Surrogate-model predictions for materials that may not exist (not simulated directly).

Within ML-DFT-HSE06, the (102) surface of RbSnPO4 (P21/m) (from the bulk band edges) is found to have an ionization potential of 5.96 eV. Within ML-DFT-HSE06, a (101)-oriented tetragonal Mn2Sr2OSe2F2 surface (I4/mmm, No. 139) (from the bulk band edges) is found to have an ionization potential of 3.86 eV. a (100)-oriented orthorhombic perovskite LuNdO3 surface (from the bulk band edges) was studied in ML-DFT-HSE06 (remark: 4f levels left out), where its ionization potential equals 6.51 eV. Within ML-DFT-r2SCAN, the (001) surface of HoVO4 (I41/a) (from the bulk band edges) (remark: 4f levels left out) is found to have an ionization potential of 7.70 eV. Within ML-DFT-HSE06, a (111)-oriented monoclinic Zr2Sc2O7 surface (C2/m, No. 12) (from the bulk band edges) is found to have an ionization potential of 7.42 eV. Within ML-r2SCAN+U+rVV10, a (121)-oriented triclinic NiAgF6 surface (P-1, No. 2) (from the bulk band edges) is found to have an ionization potential of 9.19 eV. Within ML-DFT-r2SCAN, a (10-14)-oriented rhombohedral CaBON surface (R3, No. 146) (from the bulk band edges) is found to have an ionization potential of 4.88 eV. a (21-30)-oriented hexagonal CsCdNO3Br2 surface (P63/mmc, No. 194) (from the bulk band edges) was studied in ML-DFT-HSE06, where its ionization potential equals 7.48 eV. The (001) surface of K3Mg2F7 (I4/mmm) (from the bulk band edges) was studied in ML-DFT-r2SCAN, where its ionization potential equals 6.72 eV. Within ML-DFT-r2SCAN, a (100)-oriented tetragonal Cd3Mg2SeS4 surface (I-4m2, No. 119) (from the bulk band edges) is found to have an ionization potential of 6.28 eV. a (110)-oriented tetragonal Ca4AsNSe surface (I4mm, No. 107) (from the bulk band edges) was studied in ML-DFT-HSE06, where its ionization potential equals 2.51 eV. Within ML-DFT-HSE06, a (10-14)-oriented rhombohedral RhHfCa8N8 surface (R-3m, No. 166) (from the bulk band edges) is found to have an ionization potential of 3.24 eV.